Estimates, from a fitted model

For each compound: ML-estimated fundamental gap [electronvolts]; ML-estimated modulus of compression [GPa]
niobium copper oxide (Nb₁₁Cu₂O₃₀) 2.13 190
Mg₂Nd₂Se₇Si 2.27 52
Ga₀.₆TePb₀.₄ 0.76 29
AlSbH9C3F3 4.70 10
indium silver sulfide (In₁.₉Ag₀.₁S₂.₉) 2.09 58
Mn₀.₉Zn₀.₁SiN₂ 3.70 190
ruthenium gallium germanide (Ru₁₁Ga₀.₃₈Ge₁₈.₆₂) 0.39 170
Pr0.9La0.1VO4 3.27 110
barium manganese zinc oxide (Ba₃MnZnO₆) (R-3c, no. 167) 2.24 110
SrCuB2O5 2.66 70
CdSn0.7Si0.3As2 0.52 65
Bi₀.₇Sb₁.₃Te₂S (R-3m, no. 166) 0.32 42
europium magnesium chromium oxide (EuMg₃Cr₄O₁₂) 1.28 190
thallium calcium bromide 4.13 18
Ge₂Ru 0.36 170
Li2SI6 1.74 14
K₂SnAu₁.₉₆Ag₀.₀₄S₄ 2.75 17
cesium rubidium ytterbium chloride (Cs₀.₅Rb₀.₅YbCl₃) 2.77 25
lanthanum bismuth tin fluoride (La₀.₉₈Bi₀.₀₂SnF₇) (P2₁/c, no. 14) 6.97 40
Ga0.3In0.7As0.76Sb0.24 0.40 60
manganese zinc selenide (MnZn₄Se₅) 2.79 61
CuIn0.87Al0.13Se2 (I-42d) 1.13 57
Ba₂As₂Se₄.₅O₀.₅ 1.56 29
Sn₀.₆₃Ge₀.₃₇S 1.30 39